Values estimated by a neural network for possibly hypothetical materials (not simulated directly):

We ran ML-r²SCAN on the (100) cubic ScZrCoRh surface (F-43m) and found that its surface energy is 2.2 J m⁻². We ran ML-r²SCAN on the (110) tetragonal MgTiN<sub>2</sub> surface (P4/mmm) and found that its surface energy is 1.1 J m⁻². When the (012) orthorhombic Ce<sub>3</sub>NS<sub>3</sub> surface (Pnma) is calculated with ML-r²SCAN+rVV10, the surface energy is 0.9 J m⁻². We ran ML-r²SCAN+rVV10 on the (150) orthorhombic InSe<sub>2</sub> surface (Cmcm) and found that its surface energy is 0.3 J m⁻². We ran ML-r²SCAN on the (110) surface of SrCoZn (C2/m) and found that its surface energy is 0.7 J m⁻². We ran ML-r²SCAN+rVV10 on the (11-20) rhombohedral SrNi<sub>3</sub>Sb<sub>3</sub> surface (R-3c) and found that its surface energy is 0.8 J m⁻². We ran ML-r²SCAN on the (11-2) triclinic LuCo<sub>2</sub>TlO<sub>6</sub> surface (P-1) and found that its surface energy is 1.1 J m⁻². We ran ML-r²SCAN on the (110) surface of Ba3Ca2Ge2N6 (C2/c) and found that its surface energy is 0.8 J m⁻². When the (0001) trigonal Zr<sub>2</sub>Bi<sub>2</sub>N surface (P-3m1) is calculated with ML-r²SCAN, the surface energy is 0.1 J m⁻². We ran ML-r²SCAN on the (001) monoclinic SbAs surface (P2/m) and found that its surface energy is 0.1 J m⁻². When the (001) monoclinic Na<sub>2</sub>SrOsO<sub>6</sub> surface (P2<sub>1</sub>/c) is calculated with ML-r²SCAN+rVV10, the surface energy is 0.9 J m⁻². We ran ML-r²SCAN+rVV10 on the (101) orthorhombic Cs<sub>2</sub>Mn<sub>3</sub>S<sub>4</sub> surface (Ibam) and found that its surface energy is 0.5 J m⁻². When the (103) tetragonal BaNi<sub>2</sub>As<sub>2</sub> surface (I4/mmm) is calculated with ML-r²SCAN, the surface energy is 0.6 J m⁻². We ran ML-r²SCAN on the (112) surface of Gd2CoO4 (P42/ncm) and found that its surface energy is 1.1 J m⁻². When the (10-1) monoclinic Mg<sub>4</sub>SnCrN<sub>6</sub> surface (C2) is calculated with ML-r²SCAN, the surface energy is 1.1 J m⁻². We ran ML-r²SCAN on the (101) monoclinic Ag<sub>2</sub>Bi<sub>2</sub>TeSe<sub>3</sub> surface (C2) and found that its surface energy is 0.3 J m⁻².